Estimates from a network trained on simulations for known or invented materials:

ML-r2SCAN+rVV10 run on Sn3I4Br2 (P-3m1) finished: electron effective mass = 0.40 m₀
ML-r2SCAN+rVV10 run on ZnSeXe (Cc) finished: electron effective mass = 0.254 m₀
ML-DFT-r2SCAN run on Ba7GeP2N4 (P-1) finished: electron effective mass = 0.68 m₀
ML-r2SCAN+U run on Sr₂PTeO₆ (Pm) finished: electron effective mass = 2.35 m₀
ML-r2SCAN+U run on ZrMn₂Ge₄O₁₂ (P4/nbm) finished: electron effective mass = 0.41 m₀
ML-r2SCAN+U+rVV10 run on PuCoI₆ (P3̄1m) finished: electron effective mass = 13.2 m₀
ML-r2SCAN+rVV10 run on Ir2H4CdCl2N4 (P21/c) finished: electron effective mass = 1.60 m₀
ML-DFT-r2SCAN run on ScAgTeS (R3m) finished: electron effective mass = 1.00 m₀
ML-DFT-r2SCAN run on ZrHf₂Sr₃N₆ (C2/m) finished: electron effective mass = 0.29 m₀
ML-r2SCAN+rVV10 run on Tl4Sb2S13 (P212121) finished: electron effective mass = 1.27 m₀
ML-DFT-r2SCAN run on Dy₆Te₆Pb₆W₂O₄₅ (Fd3̄m) finished: electron effective mass = 0.47 m₀
ML-r2SCAN+rVV10 run on Mo₂Se₃S₄ (C2) finished: electron effective mass = 0.87 m₀
ML-r2SCAN+rVV10 run on HgMnBa₁₀SbP₆ (P2₁) finished: electron effective mass = 2.65 m₀
ML-DFT-r2SCAN run on W₂BiCdV₃O₁₆ (P2₁/c) finished: electron effective mass = 4.1 m₀
ML-r2SCAN+rVV10, without spin-orbit coupling, over all directions run on SbTeS₂ (P1) finished: electron effective mass = 0.43 m₀
ML-r2SCAN+rVV10 run on InBrF₂ (P3₂21) finished: electron effective mass = 0.40 m₀
ML-DFT-r2SCAN run on Ag₂KSbS₄ (I4̄2m) finished: electron effective mass = 0.264 m₀
ML-r2SCAN+rVV10 run on Ca₄KAs₃O (I4/mcm) finished: electron effective mass = 0.98 m₀
ML-DFT-r2SCAN run on SrBe2(NbO4)2 (P-3m1) finished: electron effective mass = 2.9 m₀
ML-DFT-r2SCAN run on NbTiScO₆ (P3̄1c) finished: electron effective mass = 2.9 m₀
ML-DFT-r2SCAN run on BaSi7N10 (Pc) finished: electron effective mass = 0.83 m₀
ML-DFT-r2SCAN run on Bi₃GdSe₆ (P2₁/m) finished: electron effective mass = 0.55 m₀
ML-r2SCAN+rVV10 run on C10H8I4O6Na (C2/c) finished: electron effective mass = 4.3 m₀
ML-r2SCAN+rVV10 run on C₁₉H₁₂O₂S (P1̄) finished: electron effective mass = 6.1 m₀